1. YHfPt2 (Fm-3m): ML-DFT-r2SCAN interband ε2 (2 eV) 7.7
2. Ta2W4Mo (R-3m): ML-DFT-r2SCAN interband ε2 (2 eV) 24.1
3. CeAsS (P4/nmm): ML-DFT-r2SCAN interband ε2 (2 eV) 6.47
4. Ba2TiFeP2 (R3m): ML-r2SCAN+rVV10 interband ε2 (2 eV) 9.4
5. YPt3Al2 (Cmmm): ML-DFT-r2SCAN interband ε2 (2 eV) 11.6
6. Zr3Nb2Sb3 (P63/mcm): ML-r2SCAN+rVV10 interband ε2 (2 eV) 21.0
7. Ca3Y7Cu30Pd7Pt7 (C2): ML-DFT-r2SCAN interband ε2 (2 eV) 16.8
8. Hf6MoCo (I4/mmm): ML-DFT-r2SCAN interband ε2 (2 eV) 20.5
9. Ba2AgPtGa (P4/nmm): ML-DFT-r2SCAN interband ε2 (2 eV) 9.0
10. LaRhInSi2 (I4mm): ML-DFT-r2SCAN interband ε2 (2 eV) 19.8
11. MnPtZnGa (I-4m2): ML-DFT-r2SCAN interband ε2 (2 eV) 23.4
12. Mn5CrAg5Pd (R3m): ML-DFT-r2SCAN interband ε2 (2 eV) 14.5